A fitted model's guesses for materials that may not exist (not calculations):

Formula & Theory & Unrelaxed separation energy per unit area [J m-2] \\
\hline
single-layer SnSe contacted by Rh(110) & ML-r²SCAN+rVV10 & 3.9 \\
monolayer MoTe2 on Ni(100) & ML-r²SCAN+rVV10 & 1.5 \\
single-layer Sb$_{2}$Te$_{3}$ contacted by As(0001) & ML-r²SCAN+rVV10 & 0.3 \\
single-layer GaS contacted by Ta$_{2}$Se & ML-r²SCAN+rVV10 & 0.3 \\
single-layer GaS contacted by HfTe$_{2}$ & ML-r²SCAN+rVV10 & 0.2 \\
single-layer SnO contacted by PdBi$_{2}$ & ML-r²SCAN+rVV10 & 0.3 \\
single-layer PbI$_{2}$ contacted by Fe(110) & ML-r²SCAN+rVV10 & 1.3 \\
single-layer GaS contacted by Ti(10-10) & ML-r²SCAN+rVV10 & 6.6 \\
monolayer SnS2 on CoSi2(110) & ML-r²SCAN+rVV10 & 4.1 \\
single-layer SnO contacted by TaN(110) & ML-r²SCAN+rVV10 & 1.9 \\
single-layer ZrS$_{3}$ contacted by PtTe & ML-r²SCAN+rVV10 & 0.3 \\
single-layer MoSe$_{2}$ contacted by Ti$_{2}$CCl$_{2}$ & ML-r²SCAN+rVV10 & 0.3 \\
single-layer MoSe$_{2}$ contacted by HfN(100) & ML-r²SCAN+rVV10 & 1.3 \\
monolayer WSSe (S side down) on TiC(100) & ML-r²SCAN+rVV10 & 0.4 \\
monolayer PbI2 on Mg(0001) & ML-r²SCAN+rVV10 & 0.2 \\
single-layer ZrSe$_{3}$ contacted by Ti(0001) & ML-r²SCAN+rVV10 & 5.0 \\
single-layer Bi$_{2}$Se$_{3}$ contacted by Au(111) & ML-r²SCAN+rVV10 & 0.6 \\
single-layer MoS$_{2}$ contacted by TiSe$_{2}$ & ML-r²SCAN+rVV10 & 0.3 \\
monolayer ZrS2 on Ga(010) & ML-r²SCAN+rVV10 & 0.9 \\
single-layer WSSe (Se side down) contacted by Tl(10-10) & ML-r²SCAN+rVV10 & 0.4 \\
single-layer BiOI contacted by Fe(110) & ML-r²SCAN+rVV10 & 0.8 \\
single-layer PtS$_{2}$ contacted by Fe(110) & ML-r²SCAN+rVV10 & 2.0 \\
single-layer MoSi$_{2}$N$_{4}$ contacted by RhTe$_{2}$ & ML-r²SCAN+rVV10 & 0.3 \\
single-layer Bi$_{2}$Se$_{3}$ contacted by Sb(0001) & ML-r²SCAN+rVV10 & 0.3 \\